Estimated by a model fitted to DFT

m-ZrO2, La_{Zr}–W_{Zr} center | ML-HSE06 | binding energy (positive if they attract) (La_Zr(0) + W_Zr(+2) → La_Zr–W_Zr(+2)) 0.37 eV
ZrSiO4 in I41/amd, Hf_{Zr}–N_{O} center | ML-HSE06 | binding energy (positive if they attract) (Hf_Zr(0) + N_O(+4) → Hf_Zr–N_O(+4)) 0.1 eV
B4 ZnO, Si_{Zn}–F_{i} center | surrogate HSE06 | binding energy (positive if they attract) (Fermi level at the valence band's top) 0.18 eV
zinc-blende ZnSe in F-43m, C on Se's site next to Cu on Zn's site | ML-predicted HSE06 | binding energy (positive if they attract) (Fermi level at mid-gap) -0.34 eV
MgO in Fm-3m, In on Mg's site next to a vacancy of Mg | ML-HSE06 | binding energy (positive if they attract) (Fermi level at the conduction band's bottom) 0.47 eV
wurtzite GaN in P63mc, Na on Ga's site next to Zr on Ga's site | surrogate HSE06 | binding energy (positive if they attract) (between neutral defects) 3.3 eV
ZrHfO4 in Pc, Na_{Hf}–F_{i} center, an ordered alloy | ML-HSE06 | binding energy (positive if they attract) (Na_Hf(-1) + F_i(0) → Na_Hf–F_i(-1)) 1.6 eV
diamond cubic Si, Cr_{i}–Mn_{i} center | ML-HSE06 | binding energy (positive if they attract) (between neutral defects) 0.93 eV
diamond-cubic Ge in Fd-3m, Bi_{Ge}–Va_{Ge} center | ML-HSE06 | binding energy (positive if they attract) (between neutral defects) 1.91 eV
corundum (Al2O3), Fe_{Al}–S_{O} center | ML-HSE06 | binding energy (positive if they attract) (Fe_Al(+1) + S_O(+4) → Fe_Al–S_O(+5)) 0.15 eV
4H-SiC in P63mc, Fe on Si's site next to P on C's site | ML-estimated HSE06 | binding energy (positive if they attract) (Fe_Si(-1) + P_C(+1) → Fe_Si–P_C(0)) 0.89 eV
tetragonal TiSrO3, Zr_{Ti}–Zr_{Ti} center | ML-HSE06 | binding energy (positive if they attract) (between neutral defects) -0.15 eV
baddeleyite-type HfO2, K_{Hf}–Li_{Hf} center | ML-estimated HSE06 | binding energy (positive if they attract) (K_Hf(-1) + Li_Hf(-3) → K_Hf–Li_Hf(-4)) 1.21 eV
2H-MoS2 in P63/mmc, Li_{Mo}–Sc_{Mo} center | ML-estimated HSE06 | binding energy (positive if they attract) (Li_Mo(-1) + Sc_Mo(-2) → Li_Mo–Sc_Mo(-3)) 0.11 eV
zinc-blende GaAs, Cd_{Ga}–Ga_{As} center | ML-predicted HSE06 | binding energy (positive if they attract) (Cd_Ga(-1) + Ga_As(-1) → Cd_Ga–Ga_As(-2)) -0.18 eV
bixbyite In2O3 in Ia-3, S_{O}–Ti_{In} center | ML-predicted HSE06 | binding energy (positive if they attract) (Fermi level at the conduction band's bottom) 0.05 eV